Estimates for ideal, clean interfaces

Within estimated r²SCAN+rVV10, Fddd TiGe2(111) on Ibam Ti6Ge5(110) is found to have a work of separation per unit area of 3.22 J m⁻².

tetragonal Cs<sub>2</sub>HgO<sub>2</sub>(110)/tetragonal GeO<sub>2</sub>(110) was studied in estimated r²SCAN+rVV10, where its work of separation per unit area equals 0.61 J m⁻².

Pna21 BeSiN2(010) on Cmc21 Si2N2O(110) was studied in estimated r²SCAN+rVV10, where its work of separation per unit area equals 3.75 J m⁻².

rock-salt PaN(100)/half-Heusler LiZnN(110) was studied in estimated r²SCAN+rVV10 (remark: this method failed a lab check: work of separation), where its work of separation per unit area equals 2.53 J m⁻².

Within estimated r²SCAN+rVV10, C15 LuIr<sub>2</sub>(100)/cubic LaNi<sub>2</sub>(110) is found to have a work of separation per unit area of 3.53 J m⁻².

Within estimated r²SCAN+rVV10, β-W(100)/monoclinic NbSe<sub>3</sub>(001) is found to have a work of separation per unit area of 2.79 J m⁻².

P-3m1 ZrS2(0001) on P63/mmc Zr2N2S(0001) was studied in estimated r²SCAN+rVV10, where its work of separation per unit area equals 0.67 J m⁻².

rock-salt MgO(100)/cubic LuNiSb(100) was studied in estimated r²SCAN+rVV10, where its work of separation per unit area equals 0.87 J m⁻².